Estimated by a model fitted to DFT

formula & theory & remark & W$_{sep}$ [J m⁻²] \\
\hline
CoPt(101)/copper diselenide (101) interface & ML-predicted r2SCAN+rVV10 & - & 1.92 \\
I41/a BaWO4(101) on I4/mcm TlSe(100) & ML-predicted r2SCAN+rVV10 & - & 0.27 \\
bismuth iridate (111)/hafnium diselenide (0001) interface & ML-predicted r2SCAN+rVV10 & this method failed a lab check: work of separation & 0.94 \\
I-42m Cu2ZnSiTe4(110) on R-3m KLaS2(10-14) & ML-predicted r2SCAN+rVV10 & - & 0.52 \\